Q: What does ML-r2SCAN0 give for Rb2Sn4O9 (P63/m)?
A: The static relative permittivity is 8.5.

Task: estimate the ML-r2SCAN+rVV10 result for Fe$_{2}$GaVO$_{6}$ (R3, #146).
Answer: effective hole mass 8.0 m0

Q: What does ML-r2SCAN+rVV10 give for Tl$_{3}$UGe$_{2}$Se$_{6}$ (Cm, #8)?
A: The B$_{0}$ is 29.9 GPa.

Task: estimate the ML-r2SCAN result for Y$_{2}$CoRu$_{3}$Si$_{4}$ (P$\bar{4}$m2, #115).
Answer: electrical resistivity at 300 K 18.5 μΩ-cm

Q: What does ML-r2SCAN+rVV10 give for C$_{13}$H$_{8}$AgF$_{3}$N$_{4}$O$_{3}$S$_{2}$ (P$\bar{1}$, #2)?
A: The effective hole mass is 9.0 m0.

Q: What does ML-HSE06 give for the (110) surface of CaZnSi2P4 (I-4) (from the bulk band edges)?
A: The ionisation energy is 5.08 eV.

Q: What does ML-r2SCAN with HSE06's shift give for aluminum lanthanum oxynitride glass (La/(Al+La) = 0.24, N/(N+O) = 0.32) (remark: a learned potential made the glass; this method failed a lab check)?
A: The estimated band gap energy by the Tauc method is 4.37 eV.

Q: What does ML-r2SCAN+rVV10 give for the (0001) surface plane of Li$_{4}$ZnSi$_{2}$ (R$\bar{3}$m, #166)?
A: The E$_{vac}$ − E$_{F}$ is 2.83 eV.

Task: estimate the ML-r2SCAN result for RbAu (Pm).
Answer: average LTC at 300 K excluding isotope scattering, from r2SCAN Boltzmann transport calculations 0.54 W/m-K

Task: estimate the ML-r2SCAN result for the (102) surface plane of K$_{4}$In$_{4}$CoCu$_{2}$ (Pmmn, #59).
Answer: E$_{vac}$ − E$_{F}$ 2.45 eV

Q: What does ML-r2SCAN give for a neutral vacant phosphorus site (VP) in SrNi$_{5}$P$_{2}$ (Immm, #71) (P-rich)?
A: The ΔE$_{f}$ is 3.29 eV.

Task: estimate the ML-r2SCAN+U result for ZrGa$_{2}$(PO$_{4}$)$_{3}$ (C2, #5).
Answer: average electron effective mass 12.6 m0

Task: estimate the ML-r2SCAN result for LaIr$_{2}$Ge$_{2}$ (Pbcn, #60).
Answer: plasma frequency ω$_{p}$ 3.26 eV

Q: What does ML-r2SCAN+rVV10 give for Be$_{2}$CdSe$_{2}$S (Cmc2$_{1}$, #36)?
A: The formation energy is -0.92 eV atom⁻¹.

Task: estimate the ML-r2SCAN result for a neutral vacant phosphorus site (VP) in BaDySnSb$_{2}$P (P4mm, #99) (P-rich).
Answer: ΔE$_{f}$ 1.54 eV

Task: estimate the ML-r2SCAN result for GeCuAu4 (I-4m2).
Answer: plasma frequency ω$_{p}$ 5.96 eV